Estimated by a model fitted to DFT

Fe at a Hf site next to interstitial O in HfO2 [Pca21] was studied in ML-estimated HSE06, where its binding energy (positive if they attract) (Fe_Hf(0) + O_i(+2) → Fe_Hf–O_i(+2)) equals 0.62 eV.
Within estimated HSE06, a vacancy left by a missing Ca atom in the first coordination shell of substitutional Sc on the Ca site in fluorite CaF2 is found to have a pair binding energy (Sc_Ca(-1) + v_Ca(-2) → Sc_Ca–v_Ca(-3)) of -0.56 eV.
Within ML-predicted HSE06, the O_C-Pt_C complex in diamond is found to have a binding energy of the -1 complex of 4.51 eV.
A complex of a single Fe atom replacing Ga and Si substituting for Ga at nearest-neighbour separation in monoclinic Ga2O3 was studied in estimated HSE06, where its binding energy at E_F = the conduction band's bottom equals 0.47 eV.
The Al_Y-I_O complex in bixbyite Y2O3 was studied in ML-predicted HSE06, where its binding energy in the neutral charge state equals 1.45 eV.
Within ML-estimated HSE06, a complex of Ga on the Si sublattice and one Li atom in an interstitial position at nearest-neighbour separation in 4H-SiC is found to have an equilibrium binding energy at the conduction band's bottom of 0.7 eV.
The V_N-Fe_i complex in orthorhombic Si2N2O was studied in ML-predicted HSE06, where its binding energy, neutral complex from neutral partners equals 2.79 eV.
A single Ag atom replacing Si and the Sn_Si substitutional defect on neighbouring sites in silicon was studied in estimated HSE06, where its binding energy, neutral complex from neutral partners equals 0.29 eV.